Estimated by a model fitted to DFT

Pm-3m FeNi3(100) on R-3m CsICl2(10-11) by ML-predicted r²SCAN+rVV10 (remark: this method failed a lab check: work of separation) → work of separation 1.9 J/m²
Fm-3m TaC(100) on Fm-3m LiF(100) by ML-predicted r²SCAN+rVV10 (remark: this method failed a lab check: work of separation) → work of separation 0.4 J/m²
Ta5B6 (010) [Cmmm]/ZnSnSb2 (100) [I-42d] stack by ML-predicted r²SCAN+rVV10 (remark: this method failed a lab check: work of separation) → work of separation 1.9 J/m²
TiTe2 (0001) [P-3m1]/In2Si2O7 (110) [C2/m] stack by ML-predicted r²SCAN+rVV10 (remark: this method failed a lab check: work of separation) → work of separation 0.4 J/m²
HfIr3 (111) [Pm-3m]/VIr3 (111) [Pm-3m] stack by ML-predicted r²SCAN+rVV10 → work of separation 6.4 J/m²
I41md TaP(001) on Fm-3m NdSb(100) by ML-predicted r²SCAN+rVV10 → work of separation 2.8 J/m²
TiAl (110) [P4/mmm]/Si (110) [Fd-3m] stack by ML-predicted r²SCAN+rVV10 (remark: this method failed a lab check: work of separation) → work of separation 2.8 J/m²
Pd2B (010) [Pnnm]/PbS (100) [Fm-3m] stack by ML-predicted r²SCAN+rVV10 (remark: this method failed a lab check: work of separation) → work of separation 1.2 J/m²
Bi (01-12) [R-3m]/Pd3Te2 (110) [Cmcm] stack by ML-predicted r²SCAN+rVV10 → work of separation 1.3 J/m²
Pnnm NiSb2(010) on Pm-3m RuAl(100) by ML-predicted r²SCAN+rVV10 → work of separation 3.8 J/m²
HfMo2 (111) [Fd-3m]/TbMg (111) [Pm-3m] stack by ML-predicted r²SCAN+rVV10 → work of separation 3.8 J/m²
CoGa (110) [Pm-3m]/Pd4Se (100) [P-42_1c] stack by ML-predicted r²SCAN+rVV10 → work of separation 3.4 J/m²
LaSn3 (110) [Pm-3m]/Zr2InN (10-10) [P6_3/mmc] stack by ML-predicted r²SCAN+rVV10 → work of separation 1.7 J/m²
Al2O3 (01-12) [R-3c]/Na3Sb (10-10) [P6_3/mmc] stack by ML-predicted r²SCAN+rVV10 → work of separation 0.7 J/m²
I4/mmm Ca2ZnN2(110) on I-42d SiO2(001) by ML-predicted r²SCAN+rVV10 → work of separation 2.4 J/m²
film of Nb (110) on C-terminated WC (0001) (tungsten carbide type) by ML-predicted r²SCAN+rVV10 (remark: this method has passed no lab check, and failed one on pairs that react) → work of separation 7.9 J/m²
PrPt2 (111) [Fd-3m]/Si (100) [Fd-3m] stack by ML-predicted r²SCAN+rVV10 (remark: this method failed a lab check: work of separation) → work of separation 3.3 J/m²
film of TiN (001) on Li3PO4 (010) (lithiophosphate type) by ML-predicted r²SCAN+rVV10 (remark: this method failed a lab check: a work of adhesion's change between two substrates) → work of separation 0.7 J/m²
Ta2Se (001) [P4/nmm]/SrTl (110) [Pm-3m] stack by ML-predicted r²SCAN+rVV10 → work of separation 0.8 J/m²
P42/mcm AgTaF6(001) on I41/amd YVO4(110) by ML-predicted r²SCAN+rVV10 → work of separation 0.5 J/m²
Fm-3m NdTe(100) on P21/c La2SiO5(010) by ML-predicted r²SCAN+rVV10 (remark: this method failed a lab check: work of separation) → work of separation 0.8 J/m²
P42/mnm TaO2(100) on I4/mmm ZrAl3(001) by ML-predicted r²SCAN+rVV10 → work of separation 2 J/m²
YbHg (110) [Pm-3m]/Co2B (110) [I4/mcm] stack by ML-predicted r²SCAN+rVV10 → work of separation 3.2 J/m²
P-3m1 PtTe2(0001) on Fddd RuAl2(001) by ML-predicted r²SCAN+rVV10 (remark: this method failed a lab check: work of separation) → work of separation 1.2 J/m²